Predictions of a model fitted to DFT for possibly hypothetical materials (not first-principles results):

With ML-r2SCAN+rVV10 with HSE06 band edges, we obtain for the MoSSe monolayer (S side down)/tin(101) interface (remark: this method failed a lab check) an n-type SBH of 0.4 eV.
With ML-r²SCAN, we obtain for melt-quenched amorphous Fe76P15La9 (remark: a learned potential made the glass) a formation energy of -0.1 eV per atom.
With ML-HSE, we obtain for trigonal AmNb2O8 (space group P-3m1) an estimated energy gap of 2.7 eV.
With ML-r2SCAN+rVV10, we obtain for the interface between nickel monoaluminide (110) and δ-MoN-structured molybdenum mononitride (10−10) (remark: this method failed a lab check) a work of separation of 2.3 J/m².
Calculations on triclinic C6H9BrN4O5 (space group P-1) with ML-r2SCAN+rVV10 yield a formation energy per atom of -0.3 eV per atom.
With ML-r2SCAN+rVV10, we obtain for the interface between nickel monoaluminide (110) and rutile-structured osmium dioxide (101) (remark: this method failed a lab check) a work of separation of 2.6 J/m².
With ML-r²SCAN, we obtain for tetragonal Be4ZrAs4 (space group I4/m) a K0 of 80 GPa.
With ML-r²SCAN, we obtain for Ba2CrO5 (space group I4mm) a modulus of rigidity (G) of 21 GPa.
Calculations on hexagonal Y3O2 (space group P6_3/mmc) with ML-r²SCAN yield an estimated energy gap of 0.0 eV.
Calculations on monoclinic RbThF5 (space group C2/c) with ML-r²SCAN yield an average electron effective mass of 17 m₀.
With ML-r2SCAN on a learned potential's paths, we obtain for S migration by the interstitial mechanism in Cu3AsS (space group P21/m) (path: the easiest) an activation barrier for hopping of 0.5 eV.
Calculations on a tetragonal MgCd4S5(130) slab (space group I-4) with ML-r²SCAN yield an E_surf of 0.6 J/m².
Calculations on Sr15In16SnO40 (space group P1) with ML-r²SCAN yield an average electron effective mass of 0.4 m₀.
With ML-r²SCAN, we obtain for CaHgO2 (space group C2/c) (at 300 K) a κL (isotopically pure) of 8 W m-1 K-1.
Calculations on orthorhombic Ni2ScB2 (space group Cmmm) with ML-r²SCAN yield a modulus of rigidity (G) of 109 GPa.
With ML-r2SCAN+rVV10, we obtain for the indium monoselenide monolayer/zinc(0001) interface an unrelaxed work of adhesion of 0.3 J/m².
With ML-r2SCAN+rVV10, we obtain for a neutral Te monovacancy in tetragonal Mg2CdHgTe4 (space group P-42m) (Te-rich chemical potentials) a formation energy of 2.3 eV.
Calculations on the La3In–gallium arsenide (100) interface with ML-r²SCAN yield a specific interface energy γi of -2.5 J/m².
Calculations on rhombohedral CaBN (space group R3m) with ML-r²SCAN yield an estimated energy gap of 0.0 eV.
With ML-r²SCAN, we obtain for the ScIr2–c-BN(110) interface a specific interface energy γi of 3.4 J/m².
Calculations on O vacancy in ZnHf2O5 (space group Cmcm) (in the growth that favours it most) with ML-r2SCAN with HSE06 band edges (remark: further charges may be stable) yield a defect formation energy E^f for a mid-gap Fermi level of 1.2 eV.
With ML-r²SCAN, we obtain for Cs4KNa3Hf4F24 (space group P2) a formation energy per atom of -3.7 eV per atom.
Calculations on Sr2InGa3 (space group Fmmm) with ML-r2SCAN+rVV10 yield a formation energy per atom of -0.6 eV per atom.
With ML-HSE, we obtain for Zn2Ga2O5 (space group Cmc21) a formation energy per atom of -1.7 eV per atom.